Estimates for ideal, clean interfaces

Task: estimate the ML-predicted r²SCAN+rVV10 result for the orthorhombic SrNbO3(010)/tetragonal CaHI(001) interface (remark: this method failed a lab check: work of separation).
Answer: work of separation 0.8 J/m²

Task: estimate the ML-predicted r²SCAN+rVV10 result for Fm-3m Rh(100) on P6/mmm LaCu2(10-11).
Answer: work of separation 4 J/m²

Q: What does ML-predicted r²SCAN+rVV10 give for the hexagonal V2AlC(0001)/tetragonal Tb2O2Te(103) interface (remark: this method failed a lab check: work of separation)?
A: The work of separation is 2.3 J/m².

Q: What does ML-predicted r²SCAN+rVV10 give for the monoclinic TaON(100)/antiperovskite Sr3BiN(100) interface?
A: The work of separation is 2 J/m².

Task: estimate the ML-predicted r²SCAN+rVV10 result for the NiAs-type RhTe(10-11)/orthorhombic RuSb2(010) interface (remark: this method failed a lab check: work of separation).
Answer: work of separation 1.6 J/m²

Q: What does ML-predicted r²SCAN+rVV10 give for the cubic BaNbO3(100)/bcc Na(100) interface?
A: The work of separation is 1 J/m².

Task: estimate the ML-predicted r²SCAN+rVV10 result for Fm-3m ZrB12(100) on R-3c Ti2O3(01-12).
Answer: work of separation 2.7 J/m²

Task: estimate the ML-predicted r²SCAN+rVV10 result for CuAu(101)/C-ended Ti3AlC(001) (antiperovskite type) (remark: this method has passed no lab check, and failed one on pairs that react).
Answer: work of separation 2.6 J/m²

Q: What does ML-predicted r²SCAN+rVV10 give for the tetragonal Fe2B(101)/hexagonal TaS2(0001) interface?
A: The work of separation is 1.4 J/m².

Task: estimate the ML-predicted r²SCAN+rVV10 result for the cubic YZn(110)/cubic GaN(110) interface (remark: this method failed a lab check: work of separation).
Answer: work of separation 2.4 J/m²

Task: estimate the ML-predicted r²SCAN+rVV10 result for the tetragonal NbP(103)/orthorhombic TiSi(210) interface.
Answer: work of separation 2.4 J/m²

Task: estimate the ML-predicted r²SCAN+rVV10 result for Ca(001)/YSi(111) (CrB type) (remark: this method has passed no lab check, and failed one on pairs that react).
Answer: work of separation 1.3 J/m²

Q: What does ML-predicted r²SCAN+rVV10 give for the cubic TaC(100)/cubic LaNi2(100) interface?
A: The work of separation is 2.8 J/m².

Task: estimate the ML-predicted r²SCAN+rVV10 result for the trigonal Sb2Te(0001)/chalcopyrite AgAlTe2(110) interface (remark: this method failed a lab check: work of separation).
Answer: work of separation 0.2 J/m²

Task: estimate the ML-predicted r²SCAN+rVV10 result for Pt3Sn(111)/Al-ended V2AlC(0001) (211 MAX type) (remark: this method has passed no lab check, and failed one on pairs that react).
Answer: work of separation 4.1 J/m²

Task: estimate the ML-predicted r²SCAN+rVV10 result for the InSe(0001) [P63/mmc]/cubic Cs2GeF6(111) interface.
Answer: work of separation 0.2 J/m²

Q: What does ML-predicted r²SCAN+rVV10 give for the tetragonal TiAl3(001)/cubic SrTiO3(110) interface (remark: this method failed a lab check: work of separation)?
A: The work of separation is 1.7 J/m².

Q: What does ML-predicted r²SCAN+rVV10 give for the NaCl-type TbTe(100)/cubic LaCd(100) interface?
A: The work of separation is 1.3 J/m².

Q: What does ML-predicted r²SCAN+rVV10 give for the orthorhombic NbB(010)/cubic KCl(100) interface (remark: this method failed a lab check: work of separation)?
A: The work of separation is 0.4 J/m².

Task: estimate the ML-predicted r²SCAN+rVV10 result for Fm-3m Cu(111) on Fm-3m CsF(110) (remark: this method failed a lab check: work of separation).
Answer: work of separation 0.4 J/m²

Q: What does ML-predicted r²SCAN+rVV10 give for Fd-3m LaRu2(111) on Pm-3m VIr3(100)?
A: The work of separation is 3.9 J/m².

Q: What does ML-predicted r²SCAN+rVV10 give for the η′-Cu6Sn5(100)/tetragonal LaOF(100) interface (remark: this method failed a lab check: work of separation)?
A: The work of separation is 0.8 J/m².

Q: What does ML-predicted r²SCAN+rVV10 give for the orthorhombic Bi2SiO5(100)/orthorhombic AlInN2(010) [wurtzite (10-10)] interface?
A: The work of separation is 1.7 J/m².

Q: What does ML-predicted r²SCAN+rVV10 give for the TiSi2(010) [Fddd]/fcc Rh(100) interface?
A: The work of separation is 5.1 J/m².